Estimates for ideal, clean interfaces

crystal & theory & remark & work of separation W$_{sep}$ [J/m2] \\
\hline
YSb(100)/rhombohedral GeTe(11$\bar{2}$0) & ML-predicted r2SCAN+rVV10 & this method failed a lab check: work of separation & 0.76 \\
La(001)/ZnTiO$_3$(10$\bar{1}$4) & ML-predicted r2SCAN+rVV10 & this method failed a lab check: a work of adhesion's change between two substrates & 2.03 \\
Fm-3m Rb2TeCl6(110) on Fd-3m Y2Ti2O7(110) & ML-predicted r2SCAN+rVV10 & - & 0.53 \\
BaCu$_2$O$_2$(001)/ZnAs$_2$(100) & ML-predicted r2SCAN+rVV10 & - & 0.92 \\
Pm-3m RuAl(100) on P-31c Ti6O(0001) & ML-predicted r2SCAN+rVV10 & - & 6.45 \\
Ir$_3$Ge$_7$(100)/Cu$_2$CdSiTe$_4$(001) & ML-predicted r2SCAN+rVV10 & this method failed a lab check: work of separation & 1.1 \\
Na(110) on ZnO(11−20) (wurtzite structure) & ML-predicted r2SCAN+rVV10 & this method failed a lab check: a work of adhesion's change between two substrates & 0.89 \\
La$_{10}$Si$_8$O$_3$(10$\bar{1}$0)/NbIr(100) & ML-predicted r2SCAN+rVV10 & - & 3.49 \\
ZnAl$_2$O$_4$(110)/InSb(110) & ML-predicted r2SCAN+rVV10 & - & 0.6 \\
GaS(0001)/Ba$_2$NF(01$\bar{1}$2) & ML-predicted r2SCAN+rVV10 & - & 0.42 \\
Ce(001)/rock salt-type TaN(110) & ML-predicted r2SCAN+rVV10 & this method has passed no lab check, and failed one on pairs that react & 3.75 \\
Fd-3m CoAl2O4(110) on Pnma Sb2Se3(100) & ML-predicted r2SCAN+rVV10 & - & 0.8 \\